# A fitted model's guesses (not first-principles results)

We ran an ML model of the study of adsorption in HSE06 (starting from r2SCAN's structures) on the Hf$_{3}$Sc$_{6}$SeO$_{8}$ (31$\bar{1}$) surface (C2/m, #12) and found that its energy of adsorption of CO from the Heyd–Scuseria–Ernzerhof (HSE06) functional is -2.70 eV.
When Ca$_{2}$Y$_{4}$Al$_{19}$Ga$_{2}$Mo$_{9}$ (R3m, #160) is calculated with ML-r2SCAN meta-GGA, the bulk modulus K is 122 GPa.